Estimates, from a fitted model

# ML-estimated band gap [electronvolts]; ML-estimated heat of formation [eV/atom]; ML-estimated θ_D [K]; ML-estimated melting point [K]; ML-estimated highest optical mode frequency [cm⁻¹]
NaLa1.95Nd0.05TaO6 | 4.5, -3.35, 371, 2154, 755
HoBi8Te3IO10 | 1.1, -1.32, 204, 1228, 542
zinc metaborate (ZnB2O4) | 6.4, -2.52, 768, 1615, 1142
VCoSn | 0.35, -0.21, 398, 1499, 272
AgPr0.85Nd0.15S2 | 2.0, -1.54, 246, 1491, 301
Cu0.04Ag1.96GeTe3 | 0.22, -0.10, 147, 793, 231
BaLiBSe3 | 2.8, -1.28, 203, 1081, 767
Zn0.6Cd0.4Fe2O4 | 1.8, -1.69, 500, 1601, 676
CaTa0.96Nb0.04NO2 | 2.4, -2.61, 495, 2029, 846
Mn0.42Cu1.58O | 2.0, -0.87, 263, 1389, 569
Ba3Ag6Sn5S14 | 1.7, -0.81, 196, 1066, 341
TeS | 1.4, 0.00, 166, 589, 316
In4Ag2Se4Te3 | 1.0, -0.45, 166, 1082, 213
Co0.09Sn0.91O2 (P4_2/mnm, #136) | 3.5, -1.93, 546, 2009, 793
Cs0.1Rb1.9PdSe2 | 1.5, -1.00, 173, 1011, 231
KScGePd2S6 | 1.7, -1.01, 231, 1206, 446
Mn2Zn2GeS2Te4 | 1.4, -0.55, 219, 1125, 335
Zr0.99Sc0.01O1.97 | 5.4, -3.82, 590, 2822, 738
YN5Sn3 | 1.7, -0.42, 507, 1769, 729
PrSmSeSO | 2.4, -2.96, 273, 1897, 438
Cu0.5GeBi0.04Pb1.71S4 | 1.5, -0.49, 205, 1040, 430
Ni0.15Zn0.85O | 3.4, -1.73, 425, 1964, 596
K6Ta3.07Nb0.93S22 | 1.9, -0.99, 198, 956, 512
Cs2KYBr6 (Fm-3m, #225) | 5.4, -2.19, 136, 1081, 203
KMnO4Ta (P4_322, #95) | 3.1, -2.68, 379, 1594, 830
N2H8Pb0.8Ir0.2Cl6 | 3.0, -0.69, 201, 481, 2563
LaTl(SbO4)2 | 2.8, -1.97, 359, 1581, 743
KErZnTe3 | 1.8, -1.20, 162, 1335, 188
CsPd0.35Ba0.65I3 | 1.9, -1.56, 102, 830, 161
SrY2MgO5 | 5.5, -3.55, 502, 2200, 680
ZrS1.9O0.1 | 1.8, -1.85, 275, 1624, 387
Ge2Sb1.97Al0.03Te4Se | 0.60, -0.21, 187, 774, 202